## Sr4GeBi [C2/c], (21-1) surface
ML-RPBE results
Ead of O using RPBE: -2.27 eV

## orthorhombic Al2LiO2N [#58]
ML-r2SCAN+rVV10 results
mh*: 2.10 m0

## tetragonal Ca3GeTe4 [#123]
ML-r2SCAN meta-GGA results
mean κ_lat at 300 K with no phonon–isotope scattering (r2SCAN phonon BTE): 2.11 W m⁻¹ K⁻¹

## Ag3PSe4 [Pmn21], Ir on Se's site
ML-HSE06 hybrid DFT results
remark: further charges may be stable
(0/-1) CTL above the VBM: 0.78 eV

## junction between Sr0.5Ba0.5HfO3 and BaSnO3 grown on LaInO3(001)
an ML model of a dielectric-dependent hybrid+SOC results
remark: this method failed a lab check
conduction band offset ΔEc (positive if lower in Ba0.5Sr0.5HfO3): -3.01 eV

## In0.375Al0.375Ga0.25As/In0.125Al0.6875Ga0.1875As0.625Sb0.375 on InP(001)
ML-HSE06+SOC results
remark: this method failed a lab check
conduction band offset ΔEc (positive if lower in In0.375Al0.375Ga0.25As): 0.58 eV

## cubic BaO (100) deposited on trigonal GeO2 (10-11)
ML-r2SCAN+rVV10 results
remark: this method failed a lab check
W_sep: 1.64 J/m2

## TaPd2 on top of Si (100)
ML-r2SCAN meta-GGA results
energy per unit interface area: 0.00 J/m2

## tetragonal Ga3PdNi4Ca2 [#115]
ML-r2SCAN meta-GGA results
bare plasma frequency ωpl: 4.02 eV

## amorphous Co69Hf17Ti14 oxide
ML-r2SCAN+rVV10 results
remark: a learned potential made the glass
modulus of elasticity in tension: 118 GPa

## trigonal Li2MoP2O8 [#147]
ML-r2SCAN+U and HSE06 results
static relative permittivity: 7.9

## tetragonal Al3Ta15La9Si10 [#82]
ML-r2SCAN meta-GGA results
bare plasma frequency ωpl: 1.47 eV

## amorphous Fe0.74P0.14Co0.12
ML-r2SCAN meta-GGA results
remark: a learned potential made the glass
density: 7.42 g/cc

## amorphous silicon magnesium oxynitride (Si0.67Mg0.33O1.235N0.29)
ML-r2SCAN with HSE06's shift results
remark: a learned potential made the glass; this method failed a lab check
estimated optical band gap Eg from the Tauc plot: 5.61 eV

## Rb2SrCaP2O8 [P63]
ML-DFT (PBEsol) results
shear modulus of elasticity: 34.4 GPa

## monoclinic Ra3NF3 [#11], (100) facet, from the bulk band edges
ML-r2SCAN meta-GGA results
VBM depth below vacuum: 2.24 eV

## BaSO4 (001) (baryte type) with a Ta (110) overlayer
ML-r2SCAN+rVV10 results
remark: this method failed a lab check
W_sep: 0.68 J/m2

## amorphous Ge35Te54Se11
ML-r2SCAN+rVV10 results
remark: a learned potential made the glass
formation energy: 0.02 eV atom⁻¹

## YB2 on top of CdSe (0001)
ML-r2SCAN meta-GGA results
energy per unit interface area: -0.61 J/m2

## amorphous Ba0.59In0.41O1.2
ML-r2SCAN+rVV10 results
remark: a learned potential made the glass
formation energy: -2.41 eV atom⁻¹

## orthorhombic Ti3CrZr2 [#44]
ML-r2SCAN meta-GGA results
estimated E_gap: 0.00 eV

## NiRhAu2 [P4mm]
ML-r2SCAN meta-GGA results
bare plasma frequency ωpl: 5.60 eV

## amorphous S0.48Sb0.32Te0.2
ML-r2SCAN with HSE06's shift results
remark: a learned potential made the glass; this method failed a lab check
estimated optical band gap Eg from the Tauc plot: 1.10 eV

## orthorhombic Bi2MnZr3Sc3 [#38]
ML-r2SCAN meta-GGA results
K0: 80 GPa

## Cr49Si6Ni11Ge6 [Im-3m]
ML-r2SCAN meta-GGA results
shear modulus of elasticity: 109 GPa

## MgCO3 (10−14) (calcite type) with a Pt3Sn (111) overlayer
ML-r2SCAN+rVV10 with HSE06 band edges results
barrier height ΦBn: 3.33 eV

## monoclinic Pb2SeO4F2 [#15]
ML-r2SCAN meta-GGA results
estimated E_gap: 3.86 eV

## AlBeO3 [P-31m]
ML-r2SCAN meta-GGA results
mh*: 2.12 m0

## monoclinic AlZnF5 [#15]
ML-r2SCAN meta-GGA results
remark: without LO-TO splitting
maximum zone-center phonon frequency (no LO-TO splitting): 697 cm⁻¹

## monoclinic Tc4Bi3CaO12 [#6]
ML-PBEsol+U results
remark: without LO-TO splitting
maximum zone-center phonon frequency (no LO-TO splitting): 679 cm⁻¹

## rhombohedral CaSb3Y4Sn19 [#160]
ML-r2SCAN+rVV10 results
K0: 55 GPa

## orthorhombic SnCs2F4 [#59]
ML-r2SCAN meta-GGA results
electronic dielectric constant: 2.51